Estimated by a model fitted to DFT

[surrogate HSE06] alpha-Al2O3, native oxygen interstitial adjacent to the vanadium interstitial: binding energy (positive means attraction) for O_{i}²⁻ + vanadium_{i}¹⁺ → (O_{i}–vanadium_{i})¹⁻ = 1.71 eV
[ML-HSE06] zircon, ZrSiO4, substitutional C on the Zr site immediately neighbouring substitutional Hf on the Si site: fixed-charge binding energy for C_Zr(+3) + Hf_Si(0) → C_Zr–Hf_Si(+3) = 1.01 eV
[ML-estimated HSE06] germanium, Te_Ge-Na_i complex: energy gain upon Te_Ge(+2) + Na_i(+1) → Te_Ge–Na_i(+3) = -0.54 eV
[ML-HSE06] monoclinic ZrO2 [P21/c], F in place of one O atom paired with a P_O substitution: binding energy (positive if they attract) (F_O(+1) + P_O(+1) → F_O–P_O(+2)) = 0.14 eV
[ML-predicted HSE06] zinc-blende GaAs, Sn atom occupying a Ga site paired with a Cr atom at an interstitial site: binding energy (positive if they attract) (Sn_Ga(+1) + Cr_i(+1) → Sn_Ga–Cr_i(+2)) = -0.3 eV
[surrogate HSE06] HfO2 [Pca21], Te substituting for O and Zr occupying one Hf site on neighbouring sites: reaction energy gain for Te_O(+6) + Zr_Hf(0) → Te_O–Zr_Hf(+6) = 0.17 eV
[estimated HSE06] wurtzite GaN [P63mc], V_Ga-Li_i pair: binding energy (Fermi level at the valence band's top) = 0.37 eV
[estimated HSE06] zinc-blende GaP, complex of In substituting for Ga and Ti at a Ga site: equilibrium binding energy at mid-gap = 0.06 eV
[ML-HSE06 hybrid DFT] BN [F-43m], Sc on B's site next to interstitial vanadium (V, which isn't a vacancy): pair binding energy (positive means attraction) for Fermi level at the valence band maximum = 0.54 eV
[estimated HSE06] InGaZnO4 [P2/m], nearest-neighbour pair of Y at a site normally held by In and an empty In lattice site, an ordered alloy: binding energy (positive if they attract) (Y_In(0) + v_In(-3) → Y_In–v_In(-3)) = 0.16 eV
[surrogate HSE06] anatase TiO2, single Si atom replacing O adjacent to Sc substituting for Ti: energy lowering upon pairing, Sc_Ti(-1) + Si_O(+4) → Sc_Ti–Si_O(+3) = 0.68 eV
[ML-predicted HSE06] wurtzite AlN, first-neighbour pair formed by one Ta atom in place of a host Al atom and the Cr_i defect: binding energy, neutral complex from neutral partners = 1.45 eV